Estimated by a model fitted to DFT

Crystal & Theory & Remark & Work of separation W$_{sep}$ [J/m²] \\
\hline
tetragonal MnIr (110)/hexagonal V$_2$AlC (10-10) & ML-predicted r²SCAN+rVV10 & - & 3.19 \\
P-6m2 WN(0001) on I-42d CuGaSe2(103) & ML-predicted r²SCAN+rVV10 & this method failed a lab check: work of separation & 2.73 \\